Estimated by a model fitted to DFT

crystal & functional & remark & result \\
\hline
Pm3̄m Pd₃Sn(110) on top of I4̄3m Li₃NbO₄(110) & estimated r2SCAN+rVV10 & this method failed a lab check: work of separation & work of separation per unit area 0.99 J/m² \\
Fm-3m GdSb(100) on P63/mmc Pm(0001) & estimated r2SCAN+rVV10 & - & work of separation per unit area 2.26 J/m² \\
P4₂/mnm RuO₂(100) on top of Pm3̄m HoHg(110) & estimated r2SCAN+rVV10 & - & work of separation per unit area 3.98 J/m² \\
Pt(001)/Nb₂O₅(100) (B-type pentoxide structure) interface & estimated r2SCAN+rVV10 & this method failed a lab check: a work of adhesion's change between two substrates & interface separation energy 1.24 J/m² \\